Output of a DFT surrogate for materials that may not exist (not simulated directly).

When amorphous Se71Al29 oxide is calculated with ML-r2SCAN with HSE06's shift (remark: a learned potential made the glass; this method failed a lab check), the predicted Tauc bandgap Eg is 4.69 eV.